According to ML-r²SCAN with HSE06 band edges, YS on top of diamond (100) (remark: this method failed a lab check) has a p-type Schottky barrier height of 0.9 eV.